Note: every value here is a machine-learned estimate of the named method's result; none was calculated or measured. Some random noise has been added.

Using surrogate HSE06, we find that the binding energy for the nearest-neighbour pair of the Na_Ge substitutional defect and substitutional Pt on the Ge site in germanium (remark: all defects neutral) is 1.38 eV.
The surrogate r2SCAN data give the bulk-to-interface transfer energy (dopant energy at the best interface site minus that in the semiconductor) for one Li atom in an interstitial position at an interface site in the VPt2 (relaxed from COD 1538092)/Si(110) stack (remark: an idealized interface) as about -1.12 eV.
Next is substitutional P at the buried interface of amorphous Ti0.8Si0.2O2-covered SiGe(001) (remark: an idealized interface; a learned potential made the glass), where surrogate r2SCAN puts the bulk-to-interface transfer energy (dopant energy at the best interface site minus that in the semiconductor) at about -0.62 eV.
Going by surrogate r2SCAN+rVV10, the impurity-modified work of separation for Tl(0001) on C40-type TaSi2(10-11) with a sheet density of 1.4e15 Cr atoms per cm² where the two meet (remark: this method has passed no lab check, and failed one on pairs that react) should be 1.8 J/m2.
The surrogate HSE06 trapping energy (energy released when the neutral cluster binds one more neutral interstitial) for Ag at an interstitial site attached to a cluster of four C substituted next to a vacancy in Ge (Fd-3m) is about 3.68 eV.
Turning to F at a site normally held by Ge with an extra Cu atom between lattice sites as its nearest neighbour in SiGe, the surrogate HSE06 neutral binding energy (referenced to the two isolated neutral defects, positive if pairing is favoured) amounts to 2.39 eV.
This section concerns the B_Si substitutional defect next to a single vanadium interstitial in Si (Fd-3m), whose neutral binding energy (referenced to the two isolated neutral defects, positive if pairing is favoured) in surrogate HSE06 is 1.92 eV.
If you need the pair dissociation energy (energy needed to split the neutral pair into isolated neutral defects) for a complex of a single As atom replacing O and a single Al interstitial at nearest-neighbour separation in β-Ga2O3, surrogate HSE06 gives 1.9 eV.
With the surrogate r2SCAN+rVV10 functional, the relaxed work of adhesion for Ta(110) on TiAl-ended Ti3AlN(001) (antiperovskite structure) with an amount of F equivalent to 0.44 ML between them (remark: this method has passed no lab check, and failed one on pairs that react) works out to about 2.14 J/m2.
For Ru(0001)/α-cristobalite-type SiO2(101) with 1.3e15 Cl atoms per square centimetre between film and substrate (remark: this method failed a lab check: a work of adhesion's change between two substrates), we find the surrogate r2SCAN+rVV10 work of adhesion (energy per area to part the interface into relaxed surfaces, leaving the impurity where the energy is lower) to be 0.6 J/m².
Property: trapping energy (energy released when the neutral cluster binds one more neutral interstitial); system: the Hf_i defect attached to a monovacancy with one Zn substituted in its first shell in silicon; surrogate HSE06 value: 3.1 eV.
The entry for Cr at an interstitial site with the Na interstitial as its nearest neighbour in SiGe (F-43m) records the surrogate HSE06 binding energy (cost of moving the two defects far apart, all species neutral) as 0.8 eV.
Estimated film-substrate work of separation (including relaxation, with the impurity remaining on the surface where it is more stable) for Ga(010)/MgF2(110) (rutile structure) with a sheet density of 8.4e14 Cl atoms per cm² between film and substrate (remark: this method failed a lab check: a work of adhesion's change between two substrates) (surrogate r2SCAN+rVV10): 0.6 J/m2.
At the surrogate HSE06 level, the binding energy for interstitial B and substitutional Sb on the O site on neighbouring sites in anatase TiO2 (remark: all defects neutral) is 1.20 eV.
The surrogate r2SCAN data give the work of adhesion (energy per area to part the interface into relaxed surfaces, leaving the impurity where the energy is lower) for Pd(001)/C-ended tungsten carbide-type WC(0001) with an amount of Ti equivalent to 0.92 ML between film and substrate (remark: not checked against measurements) as 5.3 J/m².
What does surrogate HSE06 give for the interstitial-to-cluster binding energy of a vacancy whose nearest neighbours include three C in Si (Fd-3m) after capturing Pt at an interstitial site (remark: all defects neutral)? 3.5 eV.
Within surrogate HSE06, the neutral-pair binding energy (positive when the pair is more stable than its separate neutral parts) for the nearest-neighbour pair of one Cr atom in an interstitial position and the Sc interstitial in ZrSiO4 (I41/amd) comes to 0.2 eV.
Estimated segregation energy per atom (most stable interface position minus a position inside the semiconductor) for Te on a host lattice site at the buried interface of Li-covered Si(001) (remark: an idealized interface) (surrogate r2SCAN): -4.9 eV.
